Estimates for ideal, clean interfaces

[ML-r2SCAN+rVV10] P63/mmc Be(10-11) on C2/m Ga2O3(100) (remark: this method failed a lab check: work of separation): interface separation energy = 0.95 J m-2
[ML-r2SCAN+rVV10] TiIr3 (100) [Pm-3m]/TmAu (100) [Pm-3m] junction: interface separation energy = 4.43 J m-2
[ML-r2SCAN+rVV10] SrF2 (110) [Fm-3m]/CsHgF3 (110) [Pm-3m] junction: interface separation energy = 0.52 J m-2
[ML-r2SCAN+rVV10] ScAs (100) [Fm-3m]/AlInN2 (110) [Pmc21] [wurtzite (10-10)] junction (remark: this method failed a lab check: work of separation): interface separation energy = 1.49 J m-2
[ML-r2SCAN+rVV10] P4/mmm Ba2Nb5O9(001) on Fm-3m KBr(100) (remark: this method failed a lab check: work of separation): interface separation energy = 0.44 J m-2
[ML-r2SCAN+rVV10] P63/mmc Ru(0001) on P-3m1 BaMg2Bi2(0001) (remark: this method failed a lab check: work of separation): interface separation energy = 2.05 J m-2
[ML-r2SCAN+rVV10] P4/mmm MnIr(112) on P63/mmc Mg(0001): interface separation energy = 2.94 J m-2
[ML-r2SCAN+rVV10] Fm-3m Pd(100) on Fd-3m LuIr2(111): interface separation energy = 4.42 J m-2
[ML-r2SCAN+rVV10] CuAlSe2 (110) [I-42d]/CuGaS2 (110) [I-42d] junction: interface separation energy = 1.26 J m-2
[ML-r2SCAN+rVV10] P42/mnm RuO2(110) on Cmcm CaAg(010): interface separation energy = 2.98 J m-2
[ML-r2SCAN+rVV10] MoSi2 (101) [I4/mmm]/SrTl (100) [Pm-3m] junction: interface separation energy = 2.23 J m-2
[ML-r2SCAN+rVV10] AgGaSe2 (101) [I-42d]/PbTiO3 (100) [Pm-3m] junction: interface separation energy = 0.43 J m-2